Calculated results with some random noise added

## 4H-SiC, diffusion of interstitial Pt, q = 0
approximate r²SCAN results
energy barrier for migration within the (0 0 1) plane: 0.82 eV

## zinc-blende GaSb, diffusion of interstitial O, q = 0
approximate HSE06 results
migration barrier for 3D diffusion: 1.77 eV

## monoclinic ZrO2, diffusion of interstitial Li, q = +1
approximate HSE06 results
energy barrier for migration within the (1 0 0) plane: 1.35 eV